ML-r²SCAN+rVV10 with HSE06 band edges gives a Ga-on-La antisite (Ga<sub>La</sub>) in La<sub>2</sub>BGaS<sub>5</sub> (Cmc2<sub>1</sub>) (remark: further charges may be stable) an acceptor ionization energy (0/1−) of 1.21 eV. ML-DFT-r2SCAN gives Y5Al2 (Ibam) a predicted band gap of 0.00 eV. ML-DFT-r2SCAN gives BeRu on amorphous Al2O3 (remark: a learned potential made the glass) an unrelaxed W<sub>sep</sub> of 2.46 J m⁻². ML-DFT-r2SCAN predicts that W<sub>3</sub>Co<sub>4</sub>Pt<sub>2</sub> (P2<sub>1</sub>/m) has a predicted band gap of 0.00 eV. ML-DFT (LDA) predicts that Co2SiP4 (Fd-3m) has a G of 82 GPa. ML-DFT-HSE06 gives Co replacing Sr (Co<sub>Sr</sub>) in Sr<sub>7</sub>Zr(BO<sub>3</sub>)<sub>6</sub> (R-3) (remark: further charges may be stable) an E(1+/0) - E<sub>VBM</sub> of 1.17 eV. ML-DD-RSH-CAM predicts that Sb on Sn's site in CdSnF6 (R-3) (remark: further charges may be stable) has an E(1+/0) - E<sub>VBM</sub> of 8.12 eV. ML-DFT-r2SCAN gives the (11-20) facet of La<sub>3</sub>MnGa<sub>4</sub>Pt<sub>4</sub> (R3m) a surface energy σ of 1.20 J m⁻². ML-r²SCAN with HSE06 band edges gives a P-site vacancy (V<sub>P</sub>) in Rb<sub>2</sub>Zn<sub>5</sub>P<sub>4</sub> (Cmcm) (in the growth limit that most favours this defect) (remark: further charges may be stable) a midgap formation energy of 1.42 eV. ML-r²SCAN+rVV10 predicts that C<sub>15</sub>H<sub>10</sub>N<sub>4</sub>O<sub>2</sub> (P-1) has an electron effective mass m* of 6.6 m_e. ML-DFT-r2SCAN gives C<sub>6</sub>H<sub>16</sub>GaNO (P2<sub>1</sub>) a static relative permittivity of 3.70. ML-r²SCAN+rVV10 gives In2Ga2SiSb2Se (P-1) a Tr(κ<sub>L</sub>)/3 of the isotopically pure material at room temperature (BTE, r2SCAN functional) of 6.6 W/(m K). ML-r²SCAN+rVV10 predicts that Cs<sub>2</sub>CdI<sub>4</sub> (cesium tetraiodocadmate) (P2<sub>1</sub>/m) (remark: without LO-TO splitting) has a highest Γ-point phonon frequency of 158 cm⁻¹. ML-DFT-r2SCAN predicts that Sr<sub>3</sub>La<sub>4</sub>Mg<sub>9</sub>Ga<sub>8</sub>Ni<sub>4</sub> (Cmmm) has a bulk modulus B of 51.5 GPa. ML-DFT-r2SCAN predicts that MgTi2Al2 (P4/mbm) has a ρ(300 K) of 65 μΩ·cm. ML-DFT-r2SCAN predicts that Rh in Mo at 550 K has a segregation free energy at grain boundaries (ΔF<sub>seg</sub>) of -1.26 eV.